All results below come from a machine-learned surrogate that estimates what the named method would give; none is a calculation or measurement. Some random noise has been added.

Checked the estimated hybrid DFT (HSE06) binding energy (positive if they attract) (between neutral defects) for Ti_Ge-Si_Ge in diamond-cubic Ge (Fd-3m, #227) and got 0.4 eV.
The estimated DFT (r2SCAN) value of the interface segregation energy (lowest-energy interface site minus semiconductor bulk site) for the hafnium interstitial at the interface of Si(001) with an overlayer of Na (remark: an idealized interface) is -2.02 eV.
Checked the estimated hybrid DFT (HSE06) binding energy Eb (neutral defects, isolated defects minus complex) for Ag on Ca's site next to Te on F's site in CaF2 (Fm-3m) and got 2.8 eV.
We consider one aluminum atom in an interstitial position at the buried interface of ScSi (CrB type)-covered Ge(110) (remark: an idealized interface), for which the estimated DFT (r2SCAN) segregation energy (energy change on moving the dopant from inside the semiconductor to its most stable interface site) is -3.5 eV.
In the estimated DFT (r2SCAN) description of the arsenic-on-Si substitution at the boundary between Si(110) and a film of LaGe (remark: an idealized interface), the interfacial segregation energy is -1.7 eV.
Estimated hybrid DFT (HSE06) predicts the binding energy of the complex (energy cost of separating the pair) for neutral defects for a complex of a Pd substitutional and a Ru substitutional in diamond-cubic Ge to be about 0.1 eV.
The estimated hybrid DFT (HSE06) binding energy Eb (isolated defects minus complex) for neutral pair from neutral constituents for interstitial Mn next to interstitial Na in diamond-cubic Ge (Fd-3m) is about 0.8 eV.
The estimated hybrid DFT (HSE06) prediction for the pairing energy (positive means attraction) for neutral pair from neutral constituents of the oxygen–zinc complex (O_N–Znᵢ) in c-BN is 1.93 eV.
Entry for interstitial Cu paired with a C substitutional on O in ferroelectric orthorhombic HfO2: estimated hybrid DFT (HSE06) binding energy (positive if they attract) (between neutral defects) = 4.3 eV.
The predicted E_bind (neutral pair from neutral constituents, > 0 is attractive) for an Ag_C-Nb_C pair in carbon (Fd3̄m), using estimated hybrid DFT (HSE06), is 3.7 eV.
Q: What is the estimated DFT (r2SCAN) best-site segregation energy for the Te_Ge substitutional defect located at the Ge(001)/TiAl$_2$ (relaxed from COD 1528043) boundary (remark: an idealized interface)? A: -2.08 eV.
The table lists the estimated DFT (r2SCAN) dopant segregation energy (best interface site relative to the semiconductor interior, negative if the interface is preferred) for the cobalt interstitial sitting between the La film and the Si(110) surface (remark: an idealized interface) as -2.6 eV.
Property: E$_{bind}$ (isolated defects minus complex) for neutral pair from neutral constituents; system: the complex formed by substitutional Nb on the W site and an interstitial Ag atom in 2H-tungsten diselenide; estimated hybrid DFT (HSE06) value: 1.3 eV.
System: an interstitial titanium atom added to the vacancy-centred Zn3V cluster in diamond-cubic germanium; functional: estimated hybrid DFT (HSE06); sequential binding energy (energy with which the preformed neutral cluster holds one further neutral interstitial): 1.8 eV.
The estimated DFT (r2SCAN) bulk-to-interface transfer energy (dopant energy at the best interface site minus that in the semiconductor) for the Cr_i defect at the interface of Si(001) with an overlayer of amorphous Ta$_{0.7}$Ga$_{0.3}$O$_{2.2}$ (remark: an idealized interface; a learned potential made the glass) is about -0.4 eV.
